Estimates from a network trained on simulations.

ML-r2SCAN with HSE06 band edges predicts that V_{Cu} in Cu₃GaAl₂Se₆ (C2) (growth conditions giving the lowest defect formation energy) (remark: further charges may be stable) has a formation energy (EF = Eg/2) of -0.36 eV.
ML-r2SCAN with HSE06 band edges predicts that O_{N} in Ba₃BN₃ (P4/mmm) (growth conditions giving the lowest defect formation energy) (remark: further charges may be stable) has a formation energy (EF = Eg/2) of -0.50 eV.
an ML model of the study of a defect (r2SCAN, against HSE06's band edges) predicts that Ge_{P} in In₃AlP₄ (P4̄3m) (remark: further charges may be stable) has a defect formation energy at mid-gap under the most favorable growth conditions of 0.77 eV.
ML-r2SCAN with HSE06 band edges predicts that La_{Cd} in Cd₄OS₃ (Pmn2₁) (growth conditions giving the lowest defect formation energy) (remark: further charges may be stable) has a formation energy (EF = Eg/2) of 0.68 eV.